Surrogate-model predictions.

[ML-r²SCAN] ZnScZr2N2 (10-11) (P63/mmc): surface energy = 1.65 J/m2
[ML-r²SCAN] AgCdF4 (I4/mcm) (remark: without LO-TO splitting): top optical phonon = 460 cm-1
[ML-r²SCAN] SrCo2P2 (I4/mmm): predicted band gap = 0.00 eV
[ML-r2SCAN+rVV10] YCu2Te2 (P21/m): energy of formation = -0.71 eV/atom